Estimated by a model fitted to DFT

ML-estimated HSE gives germanium hopping between interstitial positions in θ-aluminium oxide (doubly positive) a migration barrier of 0.88 eV. ML-estimated r²SCAN gives Mn migration by the interstitial mechanism in ZnSe [F-43m] (zinc-blende, charge +2) a migration barrier of 0.61 eV.